Rough figures, taken from calculations and perturbed at random

1. hafnium oxide (HfO2) (space group Pca21), lanthanum dopant on a hafnium site next to an yttrium dopant on a hafnium site (LaHf–YHf): approximate hybrid DFT (HSE06) association energy (La_Hf^{1-} + Y_Hf^{1-} → (La_Hf-Y_Hf)^{2-}, positive if bound) -0.07 eV